{"compound": "GdVO4(100) on top of La2O2S(01-11)", "method": "ML-r2SCAN+rVV10 with HSE06 band edges", "remark": "4f levels left out", "valence offset (film less substrate) [eV]": -2.1}